# Predictions of a model fitted to DFT (not first-principles results)

With ML-r²SCAN+rVV10, we obtain for Pt(111) on top of Fe2B(101) a work function of Pt minus that of Fe2B of 1.7 eV.

Calculations on NbP(103) on top of HfSiS(001) with ML-r²SCAN+rVV10 yield a work function of NbP minus that of HfSiS of 0.3 eV.

Calculations on Pnma ZrPtGe(101) on Pm-3m AuZn(111) with ML-r²SCAN+rVV10 yield a work function of ZrPtGe minus that of AuZn of -0.5 eV.

With ML-r²SCAN+rVV10, we obtain for Ir2P(110) on top of Co2MnSi(111) a work function of Ir2P minus that of Co2MnSi of 1.2 eV.

With ML-r²SCAN+rVV10, we obtain for Pd4Se(001) on top of Nb4AlC3(0001) a work function of Pd4Se minus that of Nb4AlC3 of 0.2 eV.

Calculations on Fm-3m Co2MnSi(111) on P63/mmc V2GaC(0001) with ML-r²SCAN+rVV10 yield a work function of Co2MnSi minus that of V2GaC of -0.7 eV.

With ML-r²SCAN+rVV10, we obtain for hexagonal Co(0001) on top of Bi(0001) a work function of Co minus that of Bi of 1.0 eV.

With ML-r²SCAN+rVV10, we obtain for Li(110) on top of cubic TaN(100) a work function of Li minus that of TaN of 0.2 eV.

Calculations on Pm-3m LaCd(111) on Fm-3m Cu(111) with ML-r²SCAN+rVV10 yield a work function of LaCd minus that of Cu of -1.9 eV.

Calculations on ZrTe3(001) on top of Cr(100) with ML-r²SCAN+rVV10 yield a work function of ZrTe3 minus that of Cr of 1.1 eV.

With ML-r²SCAN+rVV10, we obtain for YPt2(100) on top of Cr2AlC(0001) a work function of YPt2 minus that of Cr2AlC of -0.2 eV.

Calculations on Nb4AlC3(0001) on top of Tc(0001), coincidence cell 3 with ML-r²SCAN+rVV10 yield a work function of Nb4AlC3 minus that of Tc of -0.2 eV.

Calculations on Zr3AlN(010) on top of Co2B(110) with ML-r²SCAN+rVV10 yield a work function of Zr3AlN minus that of Co2B of -0.8 eV.

Calculations on Ta2C(01-11) on top of Cu3Al(021), coincidence cell 3 with ML-r²SCAN+rVV10 yield a work function of Ta2C minus that of Cu3Al of -0.3 eV.

Calculations on CoGa(110) on top of ZrW2(100) with ML-r²SCAN+rVV10 yield a work function of CoGa minus that of ZrW2 of 0.9 eV.

Calculations on Li(100) on top of TbMg(100) with ML-r²SCAN+rVV10 yield a work function of Li minus that of TbMg of 0.0 eV.